Rough figures, taken from calculations and perturbed at random

approximate HSE06 gives the La-C pair (La_Al–C_Al) in alpha-Al2O3 an association energy for (C_Al-La_Al)•• from C_Al• + La_Al• (positive if bound) of 1.31 eV.
approximate HSE06 predicts that the vacancy-Be pair (Vac_N–Be_Ga) in wurtzite GaN (space group P6_3mc, #186) has a (2+/0) CTL above the VBM of 0.57 eV.
approximate HSE06 gives the N-Al pair (N_O–Al_Hf) in monoclinic HfO2 a (3+/2+) CTL above the VBM of 1.74 eV.
approximate HSE06 predicts that Mo interstitial migration in zinc-blende GaAs (q=+2, unpaired electrons: 2) (remark: If the spin changes on the way, to 4 unpaired electrons, the barrier in r2SCAN could be as low as 1.17 eV; If the spin changes on the way, to 4 unpaired electrons, the barrier in HSE06 could be as low as 1.20 eV) has an energy barrier for three-dimensional migration of 1.34 eV.
approximate HSE06 gives Al on Si's site next to a vacancy of Si in 3C-SiC (space group F-43m) (remark: Al_Si–v_Si(-1) can rearrange into a lower defect; Al_Si–v_Si can rearrange into a lower defect; v_Si can rearrange into a lower defect) an association energy for E_F at midgap (positive if bound) of -0.25 eV.
approximate HSE06 gives the vacancy-Y pair (Vac_N–Y_Al) in wurtzite AlN an association energy for (Y_Al-Vac_N)′′ from Y_Al× + Vac_N′′ (positive if bound) of 1.8 eV.
approximate HSE06 gives the H-Hf pair (H_i–Hf_Zr) in monoclinic ZrO2 an association energy for (Hf_Zr-H_i)• from Hf_Zr× + H_i• (positive if bound) of -0.43 eV.
approximate r²SCAN predicts that Ni interstitial migration in β-Ga2O3 (q=+2, unpaired electrons: 2) has an E_m along [0 1 0] of 0.09 eV.
approximate HSE06 gives the H-Y pair (H_i–Y_Hf) in monoclinic ordered Hf0.5Zr0.5O2 (space group Pc, #7) (alloy in an ordered configuration) a (0/2−) CTL below the CBM of 1.59 eV.
approximate HSE06 gives the N-N pair (N_O–N_O) in argutite (GeO2) (remark: the host may rearrange around N_O–N_O(+4); the host may rearrange around N_O(+4)) an association energy for (N_O-N_O)•••• from N_O× + N_O•••• (positive if bound) of 2.88 eV.
approximate HSE06 predicts that the S-Li pair (S_O–Li_Zn) in wurtzite ZnO (remark: Li_Zn–S_O(+3) has rearranged away from the named sites; Li_Zn–S_O(+3) may not be converged) has a (3+/+) CTL above the VBM of 1.1 eV.
approximate HSE06 predicts that Pd migration by the interstitial mechanism in BN (space group P63/mmc) (hexagonal, charge 0) has a 2D migration barrier in the (0 0 1) plane of 0.01 eV.
approximate HSE06 gives the C-B pair (C_i–B_Si) in diamond cubic Si an association energy for (B_Si-C_i)• from B_Si′ + C_i• + h⁺ (positive if bound) of 1.77 eV.
approximate HSE06 predicts that the vacancy-N pair (Vac_La–N_O) in hexagonal La2O3 (space group P-3m1, #164) has a (3−/4−) CTL above the VBM of 3.12 eV.